Machine-learning estimates, not calculations

[ML-r2SCAN] monoclinic ZrO2, Te_i^+2: migration enthalpy = 2.28 eV
[estimated HSE06] Cu2O (Pn-3m), Ca_int carrying total charge +2, cuprite: energy barrier for diffusion (excluding formation) = 0.33 eV
[estimated HSE06] ZnSe, As atom at an interstitial site in charge state -1, zinc-blende: migration barrier = 0.74 eV
[ML-estimated r2SCAN] SiO2, Cr on interstitial sites in the +3 charge state, α-quartz: diffusion barrier = 0.53 eV
[surrogate r2SCAN] HfSiO4, interstitial Ba atom with charge +2, zircon-type: activation energy for migration = 0.61 eV
[estimated r2SCAN] YOF (R-3m), diffusing Sn interstitials [+2], rhombohedral: migration enthalpy = 1.96 eV
[ML-predicted r2SCAN] TiO2, Ta on Ti moving with a neighbouring V_Ti with charge -3, anatase: long-range migration barrier = 2.85 eV
[estimated r2SCAN] bulk 2H-WS2, Sb interstitial carrying total charge +3: migration barrier = 1.47 eV
[ML-estimated HSE06] bixbyite Sc2O3, La atom at an interstitial site, q = +3: activation energy for migration = 2.22 eV
[ML-r2SCAN] rhombohedral LaAlO3, interstitial Mn, q = +3: diffusion barrier = 1.51 eV
[estimated r2SCAN] silicon, mobile interstitial Cu, q = -1: migration barrier = 0.48 eV
[ML-estimated r2SCAN] GaSb, S interstitial in charge state -2, zinc-blende: kinetic barrier to long-range diffusion = 1.16 eV
[estimated HSE06] ZnO (P63mc), 0 state of Ar interstitial, wurtzite: energy barrier for diffusion (excluding formation) = 0.76 eV
[ML-estimated HSE06] SiC, Cd on the Si site paired with a Si vacancy, q = -4, 4H: migration energy = 3.64 eV
[estimated r2SCAN] La2O3 (P-3m1), Zr interstitial carrying total charge +2, hexagonal: rate-limiting migration barrier = 1.47 eV
[ML-estimated r2SCAN] rutile SnO2, +2 state of interstitial C: migration barrier = 1.17 eV